ML estimates for known or invented materials (not calculations)

[ML-r²SCAN] Ru3Zr on amorphous SiO2 (remark: a learned potential made the glass; this method failed a lab check): effective workfunction Φ_eff = 4.07 eV
[ML-r²SCAN] Ru₃Ti deposited on a-HfO₂ (remark: a learned potential made the glass; this method failed a lab check): effective workfunction Φ_eff = 4.16 eV
[ML-r²SCAN] crystalline Mo₃WN₄ deposited on a-Al₂O₃, with 7 O/nm² at the interface (remark: a learned potential made the glass; this method failed a lab check): effective workfunction Φ_eff = 5.78 eV
[ML-r²SCAN] crystalline Tc₃Ta deposited on a-ZrO₂, with 2 O/nm² at the interface (remark: a learned potential made the glass; this method failed a lab check): effective workfunction Φ_eff = 4.14 eV